Estimates, from a fitted model

Columns: ML-estimated E_g [eV]; ML-estimated atomic volume [Å³]; ML-estimated Young's modulus [GPa]; ML-estimated room-temperature thermal conductivity [W/mK]; ML-estimated Debye temperature θ_D [kelvins]
CuAlP2Se6 | 2.13 22.8 40.3 2.1 190
Ce0.78Sm0.22O1.9 | 3.16 13.59 209 6.4 440
Cs2SnI5.03Br0.97 | 1.36 43.1 13.4 0.37 100
K2SnI6 | 1.52 41.7 12.3 0.48 110
Ir6Al32S21 | 1.83 17.95 119 6.9 390
BePS3 | 3.63 19.13 50 5.0 310
Y2Fe2MoO9 | 1.83 12.23 155 2.5 470
Ba2MnAg1.86Te0.4Se1.6O2 | 1.17 20.8 77 1.0 210
HfS1.84Se0.16 (P-3m1, #164) | 1.73 22.6 66 4.9 230
AgAuBr6Rb2 | 1.41 33.2 18.8 0.50 120
ordered Na1.75Li1.25N | 1.50 16.13 46.8 4.4 420
BaSrGe | 0.72 36.1 37.8 0.79 190
NaTa3(BiO3)4 | 3.41 13.83 130 1.2 310
Na3V2CuSe12 | 1.07 24.9 25.8 0.9 180
Cs2SnBr0.32Cl5.68 (Fm-3m, #225) | 4.34 31.2 13.7 0.67 130
SnTe4AgAl | 0.95 31.8 40.0 1.0 170